# Properties predicted by machine learning for possibly hypothetical materials

Crystal; Symmetry; Case; Method; Remark; Result
tetragonal In6Ir; P4/mmm; -; ML-r2SCAN; -; shear modulus 21 GPa
monoclinic CoSc3Si3; C2/m; interchange of one Si atom and one Co atom, charge: 0; ML-r2SCAN; -; energy to exchange two nearby atoms 1.9 eV
monoclinic Ge4MgMn2O12; C2; -; ML-r²SCAN+U; -; mean electron effective mass 2.0 m_e
SiGe3 covered by amorphous SnO2; -; -; ML-r²SCAN with hybrid band edges; "a learned potential made the glass; this method failed a lab check"; electron barrier -1.1 eV
amorphous Dy1O0.91N0.39 on 3C-SiC; -; -; ML-r²SCAN with hybrid band edges; "a learned potential made the glass; this method failed a lab check; 4f levels left out"; electron barrier 1.6 eV
cubic Na3Se4V; P-43m; -; ML-HSE06; -; estimated band gap 2.4 eV
monoclinic CeCl6Sn; C2/m; -; ML-r²SCAN+U; -; mean electron effective mass 27 m_e
amorphous Ba47Ti37Lu16 oxide; -; -; ML-r²SCAN+rVV10; a learned potential made the glass; density 5.4 g/cm³
AgMg (110)–Al2O3 (11−20) (corundum type) interface; -; -; ML-r²SCAN+rVV10; this method failed a lab check; work of separation 1.3 J/m²
GaN (0001)–Er3Si5 interface; -; -; ML-r2SCAN; -; interface energy 0.1 J/m²
orthorhombic Al2O5Si; Cmcm; -; ML-r2SCAN; without LO-TO splitting; highest zone-center phonon frequency 1014 cm-1
CdPdSi; Pnma; Cd and Pd on each other's sites, charge: 0; ML-r2SCAN; -; energy to exchange two nearby atoms 1.1 eV
cubic AgAlLu2; Fm-3m; (321) surface plane; ML-r²SCAN+rVV10; -; work function 3.5 eV
rhombohedral Bi7CoI12; R-3; -; ML-HSE06; -; estimated band gap 1.6 eV
cubic Cd8SeTe7; F-43m; Li incorporated on the Cd sublattice; ML-HSE06; further charges may be stable; transition level above valence band (0/-1) 0.1 eV
orthorhombic FNOSeSi2; Pca21; (203) surface plane; ML-r²SCAN+rVV10; -; surface energy 0.9 J/m2
ML SnO supported on Ti3C2Cl2; -; -; ML-r²SCAN+rVV10 with HSE06 band edges; this method failed a lab check; electron barrier 2.5 eV
Cu2CdGeTeSe3; Cm; Pr on Cd's site, in the growth that favours it most; ML-r²SCAN+rVV10 with HSE06 band edges; further charges may be stable; formation energy with Fermi level in mid gap 1.5 eV
tetragonal Fe2Mg3; I4/mmm; (101) surface plane; ML-r2SCAN; -; surface energy 1.1 J/m2
monoclinic LaLi3N6U2; C2/m; -; ML-r2SCAN; -; mean electron effective mass 6 m_e
orthorhombic Y3Ge4 (001)/rhombohedral TeO3 (0001) interface; -; -; ML-r²SCAN+rVV10 with HSE06 band edges; this method failed a lab check; electron barrier -0.3 eV
orthorhombic Y4C5 (010) grown on tetragonal SrAu2O4 (100); -; -; ML-r²SCAN+rVV10; this method failed a lab check; work of separation 5.4 J/m²
Y2CuGa2Ge; P-6m2; (0001) surface; ML-PBEsol; -; work function 2.6 eV
Cs2ZnHfTe4; C2/c; -; ML-r²SCAN+rVV10; -; formation energy -1.0 eV/atom
Lu3Si on amorphous ZrO2; -; -; ML-r2SCAN; "a learned potential made the glass; this method failed a lab check"; effective work function 3.6 eV
orthorhombic F4Li2Zn; Cmcm; (011) surface plane; ML-r2SCAN; -; surface energy 0.5 J/m2
orthorhombic Ca5In11Mg4; Cmcm; -; ML-r2SCAN; -; phonon-limited resistivity at 300 K 38 μΩ cm
Hf17TiO19Ta11; Cm; -; ML-HSE06; -; estimated band gap 0.0 eV
monoclinic Hf2O6Zr; C2/m; interchange of one O atom and one Hf atom, charge: 0; ML-r2SCAN; -; energy to exchange two nearby atoms 10.7 eV
ML HfSe2 supported on TiSe2; -; -; ML-r²SCAN+rVV10; -; unrelaxed work of separation 0.3 J/m²
TaNbVGa; P-43m; -; ML-r2SCAN; -; bulk modulus 170 GPa
cubic OsRhSc2; Fm-3m; (111) surface plane; ML-r2SCAN; -; work function 3.8 eV